AsBBaS<sub>4</sub> (Pnma, No. 62) | ML-r2SCAN and r2SCAN+rVV10 | static dielectric constant: 10
cubic LaNi<sub>2</sub> (110) contact to layered LiNbO<sub>2</sub> (0001) | ML-r2SCAN+rVV10 with HSE06 band edges (remark: this method failed a lab check) | electron barrier: 1.2 eV